Rough figures, taken from calculations and perturbed at random

[approximate HSE06] monoclinic HfO2, Lu_Hf-Li_i pair: complex binding energy for total charge 0 = -0.04 eV
[approximate HSE06] HfZrO4 (Pc), complex of C replacing an O atom and Y at a Zr site, an ordered alloy (remark: C_O–Y_Zr(+5) has rearranged away from the named sites; C_O–Y_Zr(+5) may not be converged; the host may rearrange around C_O(+6); C_O(+6) may not be converged): complex binding energy, C_O(+6) + Y_Zr(-1) → C_O–Y_Zr(+5) = 1.55 eV
[approximate HSE06] 3C-SiC, B-on-C substitution as a nearest neighbour of substitutional Al on the Si site (remark: Al_Si(0) may not be converged): charge-neutral pair binding energy = 1.32 eV
[approximate HSE06] zinc-blende GaAs, N on As's site next to interstitial Li: binding energy (positive if they attract) (N_As(0) + Li_i(+1) → N_As–Li_i(+1)) = -0.02 eV
[approximate HSE06] wurtzite GaN, carbon substituting for gallium next to indium at a gallium site: fixed-charge binding energy (q = 0) = 0.46 eV